Machine-learning estimates, not calculations

monoclinic ZrO2, complex of a Zr vacancy and an interstitial vanadium atom by ML-HSE (remark: shallow levels aren't counted) -> transition level above valence band (+1/-1) 1.59 eV